Calculated results with some random noise added

1. BN (F-43m), vacancy-mediated beryllium diffusion, zinc-blende, on B's site, paired with a vacancy of B, charge -4: approximate r2SCAN (remark: The guest and the vacancy have formal charges of one sign, so they may repel, and be kept together only by the definition) migration energy (in all three dimensions) 4.09 eV
2. GaN, +4 state of interstitial Zr atoms, wurtzite: approximate r2SCAN (remark: In r2SCAN a form with the displaced host atom further from the guest, or the host further rearranged, lies up to 0.2 eV below the lowest compact form) energy barrier for diffusion (excluding formation) (within the (0 0 1) plane) 1.09 eV
3. HfZrO4 (Pc), migration of interstitial Ge, ordered ferroelectric, charge +4: approximate HSE06 energy barrier for diffusion (excluding formation) (along [1 0 0]) 2.63 eV
4. MoS2, Ag atom at an interstitial site in the +1 charge state, bulk 2H: approximate HSE06 migration enthalpy (within the (0 0 1) plane) 0.63 eV
5. rhombohedral LiTaO3, Ca on interstitial sites carrying total charge +2: approximate r2SCAN (remark: In r2SCAN the search met a form with two or more host atoms on other elements' sites, 3.2 eV under the path's top) migration barrier (in all three dimensions) 4.16 eV
6. InP, As_P with a neighbouring V_P carrying total charge +1, zinc-blende: approximate HSE06 hopping barrier for long-range diffusion (in all three dimensions) 2.29 eV
7. Ir (Fm-3m), vacancy-mediated Si_Ir (V_Ir partner), fcc: approximate r2SCAN long-range migration barrier (in all three dimensions) 1.74 eV
8. TaC (Fm-3m), Ge(Ta) diffusing via V(Ta), rock-salt: approximate r2SCAN (remark: The lowest form has the vacancy as far from the guest as the definition allows, so they may repel, and be kept together only by the definition) activation energy for migration (in all three dimensions) 4.99 eV